Machine-learning estimates, not calculations

surrogate r2SCAN+rVV10 run on cubic ScAl3(111) grown on tetragonal TaO2(101) finished: ideal work of separation = 2.38 J/m2
surrogate r2SCAN+rVV10 run on tetragonal TmOI(001) grown on orthorhombic HfGeTe4(010) finished: ideal work of separation = 0.2 J/m2
surrogate r2SCAN+rVV10 run on rhombohedral NiCl2(0001) grown on 1:2 ordered perovskite Ba3MgNb2O9(0001) finished: ideal work of separation = 0.44 J/m2
surrogate r2SCAN+rVV10 run on orthorhombic ScSi(111) grown on α-Pt2Si(101) finished: ideal work of separation = 2.68 J/m2
surrogate r2SCAN+rVV10 run on rhombohedral LaCuO2(01-12) grown on antiperovskite Na3OCl(100) finished: ideal work of separation = 0.83 J/m2
surrogate r2SCAN+rVV10 run on rhombohedral CuInO2(11-20) grown on rhombohedral B(01-12) finished: ideal work of separation = 3.11 J/m2
surrogate r2SCAN+rVV10 run on hexagonal perovskite Ba5Ta4O15(0001) grown on P-AuBr(001) finished: ideal work of separation = 0.27 J/m2
surrogate r2SCAN+rVV10 run on tetragonal Ba2CaWO6(112) grown on orthorhombic LaYO3(001) finished: ideal work of separation = 2.3 J/m2
surrogate r2SCAN+rVV10 run on monoclinic ZrTe3(001) grown on orthorhombic FeB(210) finished: ideal work of separation = 0.95 J/m2
surrogate r2SCAN+rVV10 run on cubic SrZrO3(110) grown on orthorhombic BaPbO3(100) finished: ideal work of separation = 2.95 J/m2
surrogate r2SCAN+rVV10 run on tetragonal Sn(101) grown on monoclinic Ga4GeO8(20-1) (remark: this method failed a lab check: work of separation) finished: ideal work of separation = 0.64 J/m2
surrogate r2SCAN+rVV10 run on M'-GdTaO4(001) grown on rhombohedral MoS2(0001) finished: ideal work of separation = 0.41 J/m2
surrogate r2SCAN+rVV10 run on Al-terminated 211 MAX-structured Nb2AlC(0001) covered by Pt(111) (remark: this method has passed no lab check, and failed one on pairs that react) finished: ideal work of separation = 5.16 J/m2
surrogate r2SCAN+rVV10 run on cubic ZrRu(110) grown on hexagonal NbAu2(10-10) finished: ideal work of separation = 4.97 J/m2
surrogate r2SCAN+rVV10 run on tetragonal NbAs(001) grown on tetragonal Ta4N5(001) finished: ideal work of separation = 3.53 J/m2
surrogate r2SCAN+rVV10 run on ζ-Fe2N-structured W2C(101) covered by Pt(111) (remark: this method has passed no lab check, and failed one on pairs that react) finished: ideal work of separation = 4.49 J/m2
surrogate r2SCAN+rVV10 run on R32 Ni3Se2(10-11) on Pm-3m BaMoO3(100) finished: ideal work of separation = 1.38 J/m2
surrogate r2SCAN+rVV10 run on tetragonal FePt(001) grown on Td-WTe2(001) finished: ideal work of separation = 1.44 J/m2
surrogate r2SCAN+rVV10 run on spinel Mg2GeO4(110) grown on rhombohedral LiCoO2(10-14) finished: ideal work of separation = 1.19 J/m2
surrogate r2SCAN+rVV10 run on orthorhombic Ta5B6(010) grown on orthorhombic BaZnOS(010) (remark: this method failed a lab check: work of separation) finished: ideal work of separation = 0.92 J/m2
surrogate r2SCAN+rVV10 run on ε-GaSe(0001) grown on hexagonal perovskite Ba5Ta4O15(0001) finished: ideal work of separation = 0.29 J/m2
surrogate r2SCAN+rVV10 run on bcc Ta(110) grown on hexagonal CaAgAs(10-10) (remark: this method failed a lab check: work of separation) finished: ideal work of separation = 2.96 J/m2
surrogate r2SCAN+rVV10 run on tetragonal TlInSe2(100) grown on tetragonal BaO2(110) finished: ideal work of separation = 0.27 J/m2
surrogate r2SCAN+rVV10 run on Pnma TiSi(001) on P4/mbm Hf3Si2(110) finished: ideal work of separation = 3.72 J/m2
surrogate r2SCAN+rVV10 run on rhombohedral Ni3Se2(10-11) grown on triclinic Nb2Se9(001) (remark: this method failed a lab check: work of separation) finished: ideal work of separation = 0.73 J/m2
surrogate r2SCAN+rVV10 run on P63/mmc AuSn(10-11) on C2/c Ta2O5(111) (remark: this method failed a lab check: work of separation) finished: ideal work of separation = 0.72 J/m2
surrogate r2SCAN+rVV10 run on orthorhombic MoO3(100) grown on tetragonal TmOI(001) finished: ideal work of separation = 0.21 J/m2
surrogate r2SCAN+rVV10 run on orthorhombic YGe(001) grown on CsCl-type HoHg(111) finished: ideal work of separation = 1.94 J/m2
surrogate r2SCAN+rVV10 run on B2 VTc(100) grown on trigonal SiO2(10-11) (remark: this method failed a lab check: work of separation) finished: ideal work of separation = 2.99 J/m2
surrogate r2SCAN+rVV10 run on fcc Pd(111) grown on δ-Ni2Si(100) finished: ideal work of separation = 4.15 J/m2
surrogate r2SCAN+rVV10 run on cubic HoTl(111) grown on trigonal ThCu2P2(0001) (remark: this method failed a lab check: work of separation) finished: ideal work of separation = 1.89 J/m2
surrogate r2SCAN+rVV10 run on cubic ScAuSn(110) grown on tetragonal Na2HgO2(110) finished: ideal work of separation = 1.65 J/m2